Within ML-r2SCAN+rVV10 with HSE06 band edges, tetragonal CaGeN2(110)/P2Se3(100) [C2/m] is found to have a valence offset (film less substrate) of -0.35 eV. Within ML-r2SCAN+rVV10 with HSE06 band edges, I4/mcm Ba3TiS5(001) on P63/mmc CaIn2P2(0001) is found to have a valence offset (film less substrate) of -1.15 eV. P4/nmm CaHBr(001) on F-43m GaN(110) was studied in ML-r2SCAN+rVV10 with HSE06 band edges, where its valence offset (film less substrate) equals -1.16 eV. Within ML-r2SCAN+rVV10 with HSE06 band edges, I4/mmm BaO2(001) on P42/mnm TiO2(110), fit 2 is found to have a valence offset (film less substrate) of 1.99 eV. Within ML-r2SCAN+rVV10 with HSE06 band edges, Pnma CaTiO3(001) on R-3m GeSb2Te4(0001) is found to have a valence offset (film less substrate) of -2.63 eV. R3c BaB2O4(11-20) on R-3 ZnPdF6(01-12) was studied in ML-r2SCAN+rVV10 with HSE06 band edges, where its valence offset (film less substrate) equals 2.21 eV. Within ML-r2SCAN+rVV10 with HSE06 band edges, orthorhombic BiVO4(010)/cubic Rb2SnCl6(111) is found to have a valence offset (film less substrate) of 0.18 eV. Within ML-r2SCAN+rVV10 with HSE06 band edges, orthorhombic BiF3(100)/orthorhombic BaSiO3(001), fit 2 is found to have a valence offset (film less substrate) of -0.99 eV. R-3m RbDyO2(0001) on F-43m InP(100) was studied in ML-r2SCAN+rVV10 with HSE06 band edges (remark: 4f levels left out), where its valence offset (film less substrate) equals 0.76 eV. Within ML-r2SCAN+rVV10 with HSE06 band edges, cubic RbH(100)/orthorhombic PbBr2(001) is found to have a valence offset (film less substrate) of 1.29 eV. Within ML-r2SCAN+rVV10 with HSE06 band edges, trigonal La2O3(01-11)/cubic GaSb(110) is found to have a valence offset (film less substrate) of -3.04 eV. orthorhombic Gd3NbO7(111)/tetragonal BaO2(110), fit 2 was studied in ML-r2SCAN+rVV10 with HSE06 band edges (remark: 4f levels left out), where its valence offset (film less substrate) equals -0.51 eV. tetragonal CuGaTe2(110)/cubic Lu2O3(110) was studied in ML-r2SCAN+rVV10 with HSE06 band edges, where its valence offset (film less substrate) equals 2.60 eV. P-3m1 BaMg2As2(10-11) on Fd-3m Si(110) was studied in ML-r2SCAN+rVV10 with HSE06 band edges, where its valence offset (film less substrate) equals -0.36 eV. Within ML-r2SCAN+rVV10 with HSE06 band edges, monoclinic GdNbO4(010)/rhombohedral AlF3(10-14) (remark: 4f levels left out) is found to have a valence offset (film less substrate) of 2.78 eV. Within ML-r2SCAN+rVV10 with HSE06 band edges, cubic BN(100)/orthorhombic MgB7(011) is found to have a valence offset (film less substrate) of -1.69 eV. Within ML-r2SCAN+rVV10 with HSE06 band edges, I4/mmm CaO2(001) on P63/mmc WS2(0001) is found to have a valence offset (film less substrate) of -1.04 eV. Within ML-r2SCAN+rVV10 with HSE06 band edges, orthorhombic YScO3(001)/orthorhombic Ca2Si(100) is found to have a valence offset (film less substrate) of -3.89 eV. Within ML-r2SCAN+rVV10 with HSE06 band edges, F-43m TiPtGe(110) on P212121 ZnO2H2(001) is found to have a valence offset (film less substrate) of 3.47 eV. Within ML-r2SCAN+rVV10 with HSE06 band edges, trigonal SiO2(01-11)/rhombohedral RbTmO2(10-14) (remark: 4f levels left out) is found to have a valence offset (film less substrate) of -2.82 eV. Within ML-r2SCAN+rVV10 with HSE06 band edges, R3c LiNbO3(11-20) on Amm2 BaTiO3(100) is found to have a valence offset (film less substrate) of -0.83 eV. monoclinic Al2O3(100)/cubic La2Zr2O7(110) was studied in ML-r2SCAN+rVV10 with HSE06 band edges, where its valence offset (film less substrate) equals -0.22 eV. Within ML-r2SCAN+rVV10 with HSE06 band edges, rhombohedral KDyS2(10-14)/rhombohedral MnTiO3(01-12) (remark: 4f levels left out) is found to have a valence offset (film less substrate) of 0.15 eV. Within ML-r2SCAN+rVV10 with HSE06 band edges, rhombohedral RbLaS2(0001)/monoclinic Ga2O3(100) is found to have a valence offset (film less substrate) of 3.71 eV. Within ML-r2SCAN+rVV10 with HSE06 band edges, P63/m Si3N4(10-10) on I-42d CuInSe2(110), fit 2 is found to have a valence offset (film less substrate) of -1.42 eV. Within ML-r2SCAN+rVV10 with HSE06 band edges, TiO2(110) [P4_2/mnm]/cubic ScNiSb(100), fit 2 is found to have a valence offset (film less substrate) of -3.11 eV. Within ML-r2SCAN+rVV10 with HSE06 band edges, rhombohedral InBO3(10-11)/rhombohedral AlF3(01-12) is found to have a valence offset (film less substrate) of 3.42 eV. Pmmm KAuO2(011) on I4/mmm Bi2O2Se(103) was studied in ML-r2SCAN+rVV10 with HSE06 band edges, where its valence offset (film less substrate) equals -1.16 eV. cubic NaCl(100)/hexagonal SrP(10-10) was studied in ML-r2SCAN+rVV10 with HSE06 band edges, where its valence offset (film less substrate) equals -5.01 eV. TiO2(100) [P4_2/mnm]/orthorhombic CaPtO3(110) was studied in ML-r2SCAN+rVV10 with HSE06 band edges, where its valence offset (film less substrate) equals -1.10 eV. Within ML-r2SCAN+rVV10 with HSE06 band edges, rhombohedral GeTe(11-20)/tetragonal ThOSe(001) is found to have a valence offset (film less substrate) of 1.33 eV. Within ML-r2SCAN+rVV10 with HSE06 band edges, trigonal Nd2O2S(01-11)/rhombohedral KErS2(10-14) (remark: 4f levels left out) is found to have a valence offset (film less substrate) of -0.49 eV.